Surrogate-model predictions

Calculations on Ti on Hf's site next to interstitial Cu in monoclinic HfO2 (P21/c) with ML-estimated HSE (remark: shallow levels aren't counted) yield a charge-state transition level (0/-) referenced to the VBM of 4.95 eV.